We used a machine-learned model to estimate what the named method would give for every value below; these are not calculations or measurements. Some random noise has been added.

If estimated r²SCAN is used for tin on germanium(001) with substitutional Se on the Ge site at the interface (remark: an idealized interface), the resulting interfacial segregation energy is -2.06 eV.
The estimated r²SCAN value of the segregation energy per atom (most stable interface position minus a position inside the semiconductor) for a single Na interstitial at the interface of SiGe(001) with an overlayer of iridium monosilicide (remark: an idealized interface) is -0.9 eV.
Evaluating the bulk-to-interface transfer energy (dopant energy at the best interface site minus that in the semiconductor) for interstitial Zn at an interface site in the vanadium digermanide/silicon(001) stack (remark: an idealized interface) with estimated r²SCAN gives -2.4 eV.
For the segregation energy (dopant energy at the best interface site minus that inside the semiconductor) of the cobalt monosilicide/SiGe(110) heterointerface hosting Be on a host lattice site (remark: an idealized interface), estimated r²SCAN yields -1.0 eV.
Going by estimated r²SCAN, the segregation energy (dopant energy at the best interface site minus that inside the semiconductor) for yttrium oxide on SiGe(001) with the B-on-Si substitution at the interface (remark: an idealized interface; a learned potential made the glass) should be -0.4 eV.
For the segregation energy per atom (most stable interface position minus a position inside the semiconductor) of Al substituting for Ge in the interfacial region of pentatantalum trisilicide (relaxed from COD 1528331)/germanium(001) (remark: an idealized interface), estimated r²SCAN yields -0.86 eV.
The bulk-to-interface transfer energy (dopant energy at the best interface site minus that in the semiconductor) obtained with estimated r²SCAN for an interstitial Ti atom located at the silicon(110)/platinum digermanide (CaCl2 type) boundary (remark: an idealized interface) is -2.4 eV.
Evaluating the dopant segregation energy (positive if the dopant prefers the semiconductor interior to every interface site) for the BaSi6 (relaxed from COD 8103027)/silicon(001) heterointerface hosting one Cu atom in an interstitial position (remark: an idealized interface) with estimated r²SCAN gives about -1.29 eV.
Our estimated r²SCAN estimate of the solute segregation energy (energy with the dopant at its preferred interface site less that with it in the semiconductor) for an interface between V3B2 and silicon(111) containing the Mn interstitial (remark: an idealized interface) is -3.50 eV.
Within the estimated r²SCAN approximation, the energy of segregation (dopant at the optimal interface site minus dopant in the semiconductor) for erbium on silicon(001) with interstitial Co at the interface (remark: an idealized interface) takes the value -2.5 eV.
